C14H10N2MnO4S4 (space group P-1, no. 2) was studied in ML-hybrid DFT (HSE06), where its predicted energy gap including spin-orbit interaction equals 2.38 eV.
Within ML-hybrid DFT (HSE06), CsVBr2Cl2O (space group C2, no. 5) is found to have a predicted energy gap including spin-orbit interaction of 1.96 eV.
ZnO2 (space group I41/amd, no. 141) was studied in ML-hybrid DFT (HSE06), where its predicted energy gap including spin-orbit interaction equals 3.91 eV.
Within ML-r2SCAN+U, Lu3Sc3Co3Te3O23 (space group P-1) is found to have a predicted energy gap including spin-orbit interaction of 2.12 eV.
VNi4As2 (space group P42/mnm, no. 136) was studied in ML-DFT (r2SCAN), where its predicted energy gap including spin-orbit interaction equals 0.00 eV.
SiLa4Ir (space group Pmma, no. 51) was studied in ML-DFT (r2SCAN), where its predicted energy gap including spin-orbit interaction equals 0.00 eV.
Ba4Sn2GeS3O18 (space group P21/c, no. 14) was studied in ML-hybrid DFT (HSE06), where its predicted energy gap including spin-orbit interaction equals 5.08 eV.
NdRuO3 (space group Pnma) was studied in ML-r2SCANh (remark: 4f levels left out), where its predicted energy gap including spin-orbit interaction equals 1.05 eV.
LiRb2YBr6 (space group P21/c, no. 14) was studied in ML-r2SCAN+rVV10, where its predicted energy gap including spin-orbit interaction equals 4.67 eV.
Within ML-DFT (r2SCAN), Sr4Ca2InAs5 (space group Pm, no. 6) is found to have a predicted energy gap including spin-orbit interaction of 0.93 eV.
Na2GeSi3O9 (space group P-1) was studied in ML-hybrid DFT (HSE06), where its predicted energy gap including spin-orbit interaction equals 6.31 eV.
Cs4Au2TeSi (space group Amm2, no. 38) was studied in ML-hybrid DFT (HSE06), where its predicted energy gap including spin-orbit interaction equals 1.39 eV.
Within ML-DFT (r2SCAN), Ni2PtCa5 (space group I4/mmm, no. 139) is found to have a predicted energy gap including spin-orbit interaction of 0.00 eV.
Within ML-DFT (r2SCAN), Ca2Mn3VCu10O24 (space group P4mm, no. 99) is found to have a predicted energy gap including spin-orbit interaction of 0.02 eV.
Within ML-DFT (r2SCAN), Zr3Ni2RhAl3 (space group P-62m) is found to have a predicted energy gap including spin-orbit interaction of 0.00 eV.
La4N2S3 (space group Pnma) was studied in ML-r2SCAN+rVV10, where its predicted energy gap including spin-orbit interaction equals 1.53 eV.
Na3BN2 (space group R-3c, no. 167) was studied in ML-hybrid DFT (HSE06), where its predicted energy gap including spin-orbit interaction equals 2.95 eV.
Sc2S3 (space group P-421c, no. 114) was studied in ML-hybrid DFT (HSE06), where its predicted energy gap including spin-orbit interaction equals 1.92 eV.
Within ML-hybrid DFT (HSE06), Tl2Be2S3 (space group C2/m, no. 12) is found to have a predicted energy gap including spin-orbit interaction of 1.64 eV.
Cs2TlCd2Cl7 (space group I4/mmm, no. 139) was studied in ML-hybrid DFT (HSE06), where its predicted energy gap including spin-orbit interaction equals 4.02 eV.
Within ML-hybrid DFT (HSE06), Al5Cr15Ag8Au12O40 (space group P-1, no. 2) is found to have a predicted energy gap including spin-orbit interaction of 1.33 eV.
Within ML-hybrid DFT (HSE06), Ge2TaP3Te8 (space group P1, no. 1) is found to have a predicted energy gap including spin-orbit interaction of 0.56 eV.
La3Am2O7 (space group I4/mmm, no. 139) was studied in ML-DFT (r2SCAN), where its predicted energy gap including spin-orbit interaction equals 0.01 eV.
La2Pt4AuSi3 (space group P-4m2) was studied in ML-DFT (r2SCAN), where its predicted energy gap including spin-orbit interaction equals 0.00 eV.